{"compound": "Sr2As2O5", "space_group": "No. 182", "method": "ML-r2SCAN+SOC", "r2SCAN gap with the coupling [eV]": 3.64}
{"compound": "Sr2V2Zn2SeO12", "space_group": "P-1", "method": "ML-r2SCAN+SOC", "r2SCAN gap with the coupling [eV]": 2.88}
{"compound": "RbCs2CuO2", "space_group": "Pnnm", "method": "ML-r2SCAN+SOC", "r2SCAN gap with the coupling [eV]": 1.64}
{"compound": "Tl2SrF8", "space_group": "No. 12", "method": "ML-r2SCAN+SOC", "r2SCAN gap with the coupling [eV]": 3.02}
{"compound": "Cs2ZrTe2S", "space_group": "No. 12", "method": "ML-r2SCAN+SOC", "r2SCAN gap with the coupling [eV]": 1.60}
{"compound": "Rb2As2Ni", "space_group": "No. 69", "method": "ML-r2SCAN+SOC", "r2SCAN gap with the coupling [eV]": 0.56}
{"compound": "Rb2MoO3(SO3)", "space_group": "No. 62", "method": "ML-r2SCAN+SOC", "r2SCAN gap with the coupling [eV]": 3.19}
{"compound": "Na3Ca3GaN4", "space_group": "No. 186", "method": "ML-r2SCAN+SOC", "r2SCAN gap with the coupling [eV]": 1.41}